Rough figures, taken from calculations and perturbed at random.

Checked the approximate PBE0 pair binding energy for Ga<sub>Al</sub><sup>0</sup> + H<sub>i</sub><sup>-1</sup> -> (Ga<sub>Al</sub>-H<sub>i</sub>)<sup>-1</sup> (positive = bound) for interstitial H next to a Ga substitutional on Al in alpha-Al<sub>2</sub>O<sub>3</sub> and got about 0.26 eV.
Question: For a Si substitutional on As next to a Be substitutional on B in cubic BAs, what is the pair binding energy for Be<sub>B</sub><sup>-1</sup> + Si<sub>As</sub><sup>-1</sup> + h⁺ -> (Be<sub>B</sub>-Si<sub>As</sub>)<sup>-1</sup> (positive = bound) in approximate HSE06 hybrid DFT? Answer: 0.1 eV.
Within approximate r2SCAN+rVV10 with HSE06 band edges, the E<sub>c</sub>(PbTe) - E<sub>c</sub>(CsCl) for PbTe (110) (Fm-3m)/CsCl (110) (Pm-3m) comes to about -3.25 eV.
The approximate r2SCAN+rVV10 with HSE06 band edges E<sub>v</sub>(BiOCl) - E<sub>v</sub>(CH) for a bilayer with CH on top of BiOCl (remark: this method failed a lab check: barrier for holes) is -2.6 eV.
Going by approximate r2SCAN meta-GGA, the ΔE<sub>seg</sub> (deepest site) for Tc in hcp Co at 400 K should be -0.22 eV.
Note on interfacial Sn occupying Al or Ga lattice sites in the Al<sub>0.5</sub>Ga<sub>0.5</sub>As/GaAs(001) heterostructure (1.56 × 10¹⁴ atoms per square centimeter): interfacial segregation energy relative to bulk GaAs with approximate r2SCAN meta-GGA is about -0.10 eV.
This section concerns a Ga substitutional on Si next to a C-on-Si antisite in 4H-SiC (P6<sub>3</sub>mc, #186), whose E<sub>rel</sub> (lowest found at r = 4.36 Å, q = -1, zero at the nearest pair) in approximate r2SCAN meta-GGA is 0.0 eV.
Estimated barrier to long-range migration in three dimensions for diffusion of interstitial F in fcc Al (Fm-3m, #225) (approximate r2SCAN meta-GGA): about 0.77 eV.
For the interface between amorphous HfSrO<sub>3</sub> and GaN (remark: a learned potential made the glass), the approximate r2SCAN with hybrid band edges ΔE<sub>v</sub> (hole barrier) is 0.7 eV.
Approximate r2SCAN+rVV10 with HSE06 band edges E<sub>v</sub>(Mo<sub>0.75</sub>W<sub>0.25</sub>S<sub>2</sub>) - E<sub>v</sub>(SnS<sub>2</sub>) for SnS2 on Mo0.75W0.25S2 (remark: this method failed a lab check: barrier for holes): about 1.38 eV.
Going by approximate r2SCAN meta-GGA, the charge-state transition level (+3/+1) referenced to the VBM for an O monovacancy next to a Ge substitutional on Y in cubic Y<sub>2</sub>O<sub>3</sub> should be about 2.16 eV.
For a system consisting of diffusion of the Ga<sub>Si</sub>-V<sub>Si</sub> complex in 4H-SiC (P6<sub>3</sub>mc, #186, charge state -1, unpaired electrons: 2), the approximate r2SCAN meta-GGA ΔE<sub>m</sub> for migration in the (0 0 1) plane is 4.95 eV.
For thallium occupying the silicon site at the interface of GaP grown on (001)-oriented silicon (0.84 × 10¹⁴ atoms per square centimeter), the E(impurity at interface) − E(impurity in bulk Si) at the approximate r2SCAN meta-GGA level of theory is -0.65 eV.
Result for the interface between the Si<sub>0.5</sub>Ge<sub>0.5</sub> film and the Si(111) substrate (remark: the alloy is an ordered stand-in), approximate HSE06 hybrid DFT level, E<sub>v</sub>(Si<sub>0.5</sub>Ge<sub>0.5</sub>) - E<sub>v</sub>(Si): 0.48 eV.
The approximate PBE0 charge-state transition level (+1/−1) referenced to the VBM for a N substitutional on O next to an Al substitutional on Zr in ordered Hf<sub>0.5</sub>Zr<sub>0.5</sub>O<sub>2</sub> (Pc, #7, long-range-ordered alloy) is about 2.94 eV.
